Values estimated by a neural network for possibly hypothetical materials.

Task: estimate the ML-HSEsol result for Mg29GeTe24S6 (C2).
Answer: predicted energy gap 2.36 eV

Task: estimate the ML-DFT-HSE06 result for K2 Rb1 Sb1 Te4 (I-42m).
Answer: predicted energy gap 1.23 eV